Machine-learning estimates for possibly hypothetical materials.

Formula	Space group	Method	Remark	Result
melt-quenched amorphous 57.6TiO₂–23MgO–14.7ZnO–4.7Al₂O₃ (mol%)	-	ML-r2SCAN+rVV10	a learned potential made the glass	E_form -3.07 eV per atom
F-43m ZnS(111)A on Pnma Ca2Si(100)	-	ML-r2SCAN+rVV10	this method failed a lab check	W_sep 1.74 J/m²
O₃₂Ti₁₇	C2/m	ML-r2SCAN	-	bulk modulus B 193 GPa
BiC₂PZr₄	P6̄m2	ML-r2SCAN	-	shear modulus of elasticity 82 GPa
InO₈P₂V	C2/m	ML-r2SCAN+U	-	shear modulus of elasticity 64 GPa
Cu₃Ga₄NdO₁₂	Im3̄	ML-r2SCANh	-	static dielectric constant ε_0 15.9
Br₄Cs₂F₂Ir	C2/m	ML-r2SCAN+rVV10	-	m_h 3.6 m_0
Al₃HfO₁₂V₃	P1	ML-r2SCAN+U	without LO-TO splitting	highest Γ-point phonon frequency 814 cm-1
RuScTaV	P4mm	ML-r2SCAN	-	shear modulus of elasticity 76 GPa
Ga(010)/YF₃(010)	-	ML-r2SCAN+rVV10 with HSE06 band edges	-	electron Schottky barrier 4.06 eV
Mg₃P₃Si	R3̄	ML-r2SCAN	-	average lattice thermal conductivity κ_L at 300 K without isotope scattering (Boltzmann transport equation, r2SCAN) 3.5 W/m·K
PO(SbO4)	Pnma	ML-r2SCAN	-	r2SCAN electronic dielectric constant 2.97
Zn(0001)/ScN(001)	-	ML-r2SCAN+rVV10 with HSE06 band edges	-	electron Schottky barrier -0.25 eV
InLaS₃SeSr	Pmc2₁	ML-HSE06	-	estimated electronic band gap 2.26 eV
CaZn7(O2)8	R-3	ML-r2SCAN0	-	static dielectric constant ε_0 10.6
La₄LuOTe₂	C2/m	ML-r2SCAN+rVV10	-	estimated electronic band gap 0.00 eV
melt-quenched amorphous 26.6B₂O₃–51.9SiO₂–21.5ZnO (mol%)	-	ML-r2SCAN+rVV10	a learned potential made the glass	density 2.48 g/cc
Mo(110)/Na₂O(110)	-	ML-r2SCAN+rVV10 with HSE06 band edges	-	electron Schottky barrier 0.11 eV
NiTe₂/MoTe₂ monolayer junction	-	ML-r2SCAN+rVV10	-	unrelaxed separation energy per unit area 0.31 J/m²
CuPTe₆V	P3m1	ML-r2SCAN	-	bulk modulus B 28.3 GPa
film of LaPb₃(111) on CdBr₂(0001) [4H polytype]	-	ML-r2SCAN+rVV10	this method failed a lab check	W_sep 0.33 J/m²
NiCu6Au	P4/mmm	ML-r2SCAN	-	E_form 0.00 eV per atom
AsSn₃Te₂ (011) surface	Immm	ML-RPBE	-	surface energy 0.11 J/m²
YScO₃/LaAl₀.₅Sc₀.₅O₃ heterojunction, (001) orientation, at the in-plane lattice constant of AgNbO₃	-	an ML model of a dielectric-dependent hybrid+SOC	this method failed a lab check	valence band offset of the first layer with respect to the second layer 0.04 eV